Calculated results with some random noise added

- monoclinic hafnium oxide (space group P21/c), substitutional W impurity at the Hf site (WHf): approximate HSE06 donor ionization energy (0/+1) 2.2 eV